Estimated by a model fitted to DFT

crystal & functional & remark & result \\
\hline
Pb(110) [Fm$\bar{3}$m]/AlF$_3$(01$\bar{1}$2) [R$\bar{3}$c] interface & ML-r2SCAN+rVV10 & this method failed a lab check: work of separation & ideal work of separation (W$_{sep}$) 0.25 J m-2 \\
CaMoO$_4$(001) [I4$_1$/a]/CsPbF$_3$(100) [Pm$\bar{3}$m] interface & ML-r2SCAN+rVV10 & - & ideal work of separation (W$_{sep}$) 0.39 J m-2 \\
I41/amd Mo2N(001) on Cmce Ba2PdF6(100) & ML-r2SCAN+rVV10 & this method failed a lab check: work of separation & ideal work of separation (W$_{sep}$) 1.43 J m-2 \\
Ta$_2$C(0001) [P$\bar{3}$m1]/AlP(110) [F$\bar{4}$3m] interface & ML-r2SCAN+rVV10 & this method failed a lab check: work of separation & ideal work of separation (W$_{sep}$) 3.11 J m-2 \\
TiO$_2$(100) (rutile type) covered by Sn(100) & ML-r2SCAN+rVV10 & this method failed a lab check: a work of adhesion's change between two substrates & separation work 0.48 J m-2 \\
CuAl$_2$(101) [I4/mcm]/TiRu(100) [Pm$\bar{3}$m] interface & ML-r2SCAN+rVV10 & - & ideal work of separation (W$_{sep}$) 4.75 J m-2 \\
LaPd$_3$(110) [Pm$\bar{3}$m]/In(101) [I4/mmm] interface & ML-r2SCAN+rVV10 & - & ideal work of separation (W$_{sep}$) 2.76 J m-2 \\
V$_2$C(010) [Pbcn]/Cu$_6$Sn$_5$(110) [C2/c] interface & ML-r2SCAN+rVV10 & - & ideal work of separation (W$_{sep}$) 3.2 J m-2 \\